Machine-learned estimates follow: all values approximate what the named method would give, and none is a calculation or measurement. Some random noise has been added.

Estimated bulk-to-interface transfer energy (dopant energy at the best interface site minus that in the semiconductor) for the W interstitial at the interface of SiGe(110) with an overlayer of NbSn2 (remark: an idealized interface) (estimated r2SCAN): about -2.4 eV.
Density functional theory with estimated HSE06 puts the defect-defect binding energy for GaP (F-43m) with interstitial Ni sitting right next to the N_P substitutional defect (remark: all defects neutral) at about 0.6 eV.
For the 1NN complex of Cl substituting for O with the Zn_Ti substitutional defect in rutile TiO2, estimated HSE06 gives the binding energy (separated minus paired, all defects neutral) as about 3.78 eV.
The table lists the estimated r2SCAN relaxed work of separation (cost per unit area of detaching the film, with the impurity on the more favourable face) for a film of Au(001) on O-ended delafossite-type PtCoO2(0001) with 3.7 atoms of F per square nanometre at the interface (remark: not checked against measurements) as about 0.6 J/m2.
For the interface segregation energy (referenced to the dopant inside the semiconductor, negative if the best interface site attracts it) of an interstitial Li atom sitting between the amorphous Zr0.8Sc0.2O1.9 film and the Ge(001) surface (remark: an idealized interface; a learned potential made the glass), estimated r2SCAN yields about -2.1 eV.
For a single Zn atom replacing Si and H occupying one O site on neighbouring sites in ZrSiO4 (remark: all defects neutral), the pair binding energy at the estimated HSE06 level of theory is about 2.45 eV.
System: Ru(0001) on Zr-ended CaZrO3(010) (orthorhombic perovskite structure) with Zr at an areal density of 6.2 nm^-2 between them (remark: not checked against measurements); functional: estimated r2SCAN; relaxed separation energy per unit area: 2.18 J/m2.
Note on the Se_Si substitutional defect adjacent to Bi on the Si sublattice in SiGe, ordered as zinc blende (the real alloy is random): defect binding energy (pair and separate parts all uncharged, positive means bound) with estimated HSE06 is about 0.5 eV.
Note on the nearest-neighbour pair of the O interstitial and Mn substituting for Ga in β-Ga2O3: binding energy (drop in energy from two distant neutral defects to one neutral pair) with estimated HSE06 is 0.7 eV.
As for the F-on-O substitution and Ag at an interstitial site in adjacent positions in the Si2N2O lattice (remark: all defects neutral), the defect-pair binding energy with estimated HSE06 comes out at 0.7 eV.
This section concerns the Ta interstitial paired with interstitial C at nearest-neighbour distance in polar orthorhombic HfO2 (remark: all defects neutral), whose pair binding energy in estimated HSE06 is 3.46 eV.
Modelling the nearest-neighbour pair of the Li interstitial and the W_i defect in Si2N2O with estimated HSE06, one finds that the pair binding energy (neutral charge states, negative if unbound) is about 1.08 eV.
Method: estimated r2SCAN+rVV10; property: interfacial work of separation (both surfaces relaxed, impurity retained by the one that binds it more strongly); structure: Ba(110) on rock salt-type TiN(110) with H at an areal density of 2.0 nm^-2 where the two meet (remark: this method has passed no lab check, and failed one on pairs that react); value: 2.14 J/m2.
For a layer of Mo(110) on a substrate of C-ended ζ-Fe2N-type W2C(110) with a sheet density of 6.3e14 C atoms per cm² sandwiched between them (remark: not checked against measurements), the relaxed separation work at the estimated r2SCAN level of theory is 3.1 J/m2.
